Surrogate-model predictions

{"formula": "GaSb", "sg": "F-43m", "case": "Si interstitial in charge state +2, zinc-blende", "xc": "ML-predicted HSE06", "migration enthalpy [eV]": 1.17}
{"formula": "zinc-blende ZnS", "case": "1NN complex of substitutional Na on the Zn site with Mg at a site normally held by Zn", "xc": "ML-HSE06", "association energy for Mg_Zn(0) + Na_Zn(-1) → Mg_Zn–Na_Zn(-1) [eV]": 0.01}
{"formula": "2H-WSe2", "sg": "P63/mmc", "case": "one Al atom in place of a host W atom next to Ga at a site normally held by W", "xc": "ML-HSE06", "fixed-charge binding energy (q = -2) [eV]": 0.18}
{"formula": "α-quartz SiO2", "case": "Al replacing a Si atom paired with Ga at an O site", "xc": "ML-predicted HSE06", "remark": "shallow levels aren't counted", "thermodynamic 0/-1 level above the valence band [eV]": 5.06}
{"formula": "HfO2", "sg": "P21/c", "case": "+1 state of N_O bound to a nearest-neighbour O vacancy, monoclinic", "xc": "surrogate HSE06", "migration barrier [eV]": 2.36}
{"formula": "GaN", "case": "vacancy-mediated Re_Ga (V_Ga partner) with charge +1, wurtzite", "xc": "surrogate HSE06", "kinetic barrier to long-range diffusion [eV]": 3}
{"formula": "Al2O3", "sg": "C2/m", "case": "Re migration by the vacancy mechanism, θ-phase, on Al's site, paired with a vacancy of Al, charge -2", "xc": "surrogate HSE06", "migration barrier [eV]": 3.05}
{"formula": "bixbyite In2O3", "sg": "Ia-3", "case": "Mn on In's site next to interstitial vanadium (V, which isn't a vacancy)", "xc": "ML-predicted HSE", "binding energy (positive if they attract) (Fermi level at mid-gap) [eV]": 0.33}
{"formula": "zinc-blende GaP", "sg": "F-43m", "case": "nearest-neighbor pair of Mo in place of one Ga atom and As replacing a Ga atom", "xc": "ML-HSE06", "remark": "shallow levels aren't counted", "+3/+2 ionization level above the VBM [eV]": 0.36}
{"formula": "cubic BN", "case": "extra, interstitial H atom beside Fe in place of one B atom", "xc": "ML-estimated HSE06", "neutral binding energy [eV]": 2.51}
{"formula": "AlN (aluminum nitride)", "case": "complex formed by a vanadium interstitial and Hf substituting for Al", "xc": "estimated HSE06", "E_bind (positive = bound) for E_F at midgap [eV]": -0.06}
{"formula": "CaF2", "sg": "Fm-3m", "case": "Ge interstitial, q = 0, fluorite-type", "xc": "ML-r2SCAN", "rate-limiting migration barrier [eV]": 0.73}
{"formula": "tetragonal ZrO2", "case": "vacancy-mediated N_O (V_O partner), q = -1", "xc": "estimated HSE06", "energy barrier for diffusion (excluding formation) [eV]": 3.33}
{"formula": "4H-SiC", "case": "Ag at a site normally held by Si directly beside one Cl atom in place of a host Si atom", "xc": "ML-HSE06", "remark": "shallow levels aren't counted", "+2/+1 charge-state transition energy above the VBM [eV]": 0.47}
{"formula": "rutile GeO2", "case": "Na_Ge-Sb_Ge complex", "xc": "ML-predicted HSE06", "remark": "shallow levels aren't counted", "transition level above valence band (+2/+1) [eV]": 0.17}
{"formula": "C-type Sc2O3", "case": "first-neighbour pair formed by Fe at a site normally held by Sc and interstitial Ni", "xc": "ML-estimated HSE06", "remark": "shallow levels aren't counted", "transition level above valence band (-1/-2) [eV]": 5.23}
{"formula": "diamond cubic Si", "sg": "Fd-3m", "case": "Au on Si's site next to Nb on Si's site", "xc": "ML-estimated HSE06", "complex binding energy, Au_Si(0) + Nb_Si(+1) → Au_Si–Nb_Si(+1) [eV]": 0.75}
{"formula": "HfZrO4", "sg": "Pc", "case": "Zn on Zr's site next to interstitial C, an ordered alloy", "xc": "surrogate HSE06", "remark": "shallow levels aren't counted", "thermodynamic charge transition level (-2/-4) from the valence band [eV]": 4.18}
{"formula": "wurtzite ZnO", "case": "Zr in place of one Zn atom paired with an extra, interstitial Be atom", "xc": "surrogate HSE06", "reaction energy gain for Zr_Zn(+2) + Be_i(+2) → Zr_Zn–Be_i(+4) [eV]": -1.77}
{"formula": "hexagonal La2O3", "case": "interstitial H next to interstitial N", "xc": "ML-HSE06", "remark": "shallow levels aren't counted", "ε(+2/0) above the valence band maximum [eV]": 2.25}
{"formula": "SrTiO3", "case": "+2 state of Te_i, tetragonal", "xc": "surrogate HSE06", "rate-limiting migration barrier [eV]": 1.47}
{"formula": "C", "sg": "Fd-3m", "case": "Lu_C-V_C pair [-2], diamond-cubic", "xc": "ML-predicted r2SCAN", "hopping barrier for long-range diffusion [eV]": 9.11}
{"formula": "zircon, ZrSiO4", "case": "Ni interstitial with charge +3", "xc": "ML-estimated HSE06", "migration energy [eV]": 0.59}
{"formula": "bcc Nb", "case": "P substituting Nb and migrating via a Nb vacancy", "xc": "surrogate r2SCAN", "migration barrier [eV]": 1.1}
{"formula": "InGaZnO4", "sg": "P2/m", "case": "vanadium migration by the interstitial mechanism, ordered crystalline, charge +3", "xc": "estimated DFT (r2SCAN)", "migration barrier [eV]": 1.15}
{"formula": "CdTe", "case": "Ge_Cd with a neighbouring V_Cd in charge state -2, zinc-blende", "xc": "ML-estimated r2SCAN", "migration barrier [eV]": 1.45}
{"formula": "ceria (CeO2)", "sg": "Fm-3m", "case": "interstitial H atom paired with one N atom in place of a host O atom at nearest-neighbour distance", "xc": "ML-predicted HSE06", "fixed-charge binding energy (q = 0) [eV]": 1.01}
{"formula": "Y2O3", "sg": "Ia-3", "case": "Ga(i)^-1, bixbyite", "xc": "surrogate HSE06", "kinetic barrier to long-range diffusion [eV]": 1.05}
{"formula": "beta-Ga2O3", "sg": "C2/m", "case": "Na on the Ga sublattice adjacent to Al substituting for Ga", "xc": "ML-predicted HSE06", "remark": "shallow levels aren't counted", "ε(-1/-2) referenced to the valence band edge [eV]": 1.42}
{"formula": "sinoite (Si2N2O)", "case": "Cl atom occupying an O site paired with a H interstitial", "xc": "ML-estimated HSE06", "energy gain upon Cl_O(+1) + H_i(+1) → Cl_O–H_i(+2) [eV]": -0.44}
{"formula": "germanium", "case": "substitutional Cd on the Ge site and interstitial O side by side", "xc": "ML-predicted HSE06", "remark": "shallow levels aren't counted", "transition level below conduction band (0/-1) [eV]": 0.68}
{"formula": "HfSiO4", "sg": "I41/amd", "case": "Be occupying one Hf site as a nearest neighbour of B at a site normally held by Hf", "xc": "ML-HSE06", "binding energy evaluated at mid-gap [eV]": -0.18}